Estimates, from a fitted model

Yes — the room-temperature ML-estimated room-temperature thermal conductivity of BO6RbSi2 is 3.02 W/(m K).
Input parameters for BaSbSe3: ML-estimated band gap E_g = 1.08 electron-volts